Approximate values: calculated results with some random noise added.

The transition level ε(0/-) measured from the VBM that approximate DFT (r2SCAN) assigns to the silicon–boron complex (SiAl–BAl) in wurtzite AlN is about 5.2 eV.
Within the approximate DFT (r2SCAN) approximation, the lowest site segregation energy ΔE_seg for Ge-doped Ag at 700 K takes the value -0.69 eV.
Method: approximate r²SCAN (Ansatz, unrelaxed); property: segregation energy relative to the bulk; structure: P for Si in plane 4 (site 1, with 1 Ge and 3 Si as neighbours) at a contact of amorphous Ti0.50(Si,Ge)0.50 on Si0.5Ge0.5, sample 2; value: about -0.34 eV.
For the separation work for half-Heusler LiAlSi(110)/monoclinic Ba2ZnO3(010), the approximate r²SCAN+rVV10 value is 0.69 J m-2.
Approximate HSE06 + spin-orbit coupling puts the hole barrier from GaAs into In0.8125Ga0.1875P for the interface of gallium arsenide with InGaP (In content 81.25%), coherently strained to (001)-oriented GaAs0.75Sb0.25 at about 0.6 eV.
Next is the Ga dopant occupying Si site 1 in layer 3 of an amorphous Ti0.50(Si,Ge)0.50 contact to Si0.5Ge0.5 (3 Ge and 1 Si nearest neighbors, sample 17), where approximate HSE06 + spin-orbit coupling puts the electron barrier height shift at about 0.56 eV.
With approximate hybrid DFT (HSE06), the metastable transition level ε(0/-) measured from the VBM for Ge on Ga's site next to a vacancy of Ga in β-Ga2O3 (C2/m) is 1.43 eV.
